Machine-learning estimates, not calculations

Task: estimate the estimated HSE06 result for Ca on Si's site next to a vacancy of Si in α-quartz SiO2 [P3221] (remark: shallow levels aren't counted).
Answer: (-2/-1) double acceptor level above the valence band 3.61 eV

Q: What does surrogate HSE06 give for Fe substituting for Sn neighboring Si substituting for Sn in alpha-SnO (remark: shallow levels aren't counted)?
A: The (0/+1) donor level above the valence band is 0.4 eV.

Task: estimate the estimated HSE06 result for Cl substituting for C neighboring Mo substituting for C in 3C-SiC [F-43m, no. 216] (remark: shallow levels aren't counted).
Answer: (+3/+5) transition level above the valence band 0.48 eV

Q: What does ML-HSE06 give for Ta substituting for Zn neighboring a missing S atom in zinc-blende ZnS [F-43m, no. 216] (remark: shallow levels aren't counted)?
A: The (+1/+3) transition level above the valence band is 0.98 eV.

Task: estimate the surrogate HSE06 result for an interstitial Co atom neighboring an interstitial N atom in theta-Al2O3 [C2/m, no. 12] (remark: shallow levels aren't counted).
Answer: (-2/-1) double acceptor level above the valence band 6.55 eV

Q: What does ML-HSE06 give for Re substituting for La neighboring Zn substituting for La in A-La2O3 (remark: shallow levels aren't counted)?
A: The (-2/-1) double acceptor level above the valence band is 4.55 eV.

Q: What does ML-predicted HSE06 give for a substitutional Sb atom neighboring an interstitial Fe atom in diamond cubic Si [Fd-3m, no. 227] (remark: shallow levels aren't counted)?
A: The (+1/+2) double donor level above the valence band is 0.34 eV.

Q: What does estimated HSE06 give for Lu substituting for Hf neighboring a missing Hf atom in orthorhombic hafnium oxide (HfO2) [Pca2_1, no. 29] (remark: shallow levels aren't counted)?
A: The (-5/-3) transition level above the valence band is 2.18 eV.